Output of a DFT surrogate for possibly hypothetical materials (not simulated directly).

When BaCa3Li4 (space group P4/mmm) is calculated with ML-DFT (r2SCAN), the plasma energy is 3.43 eV. We ran ML-r²SCAN+rVV10 on Gd<sub>7</sub>Pt<sub>2</sub>Te<sub>2</sub> (space group Imm2) and found that its plasma energy is 1.84 eV.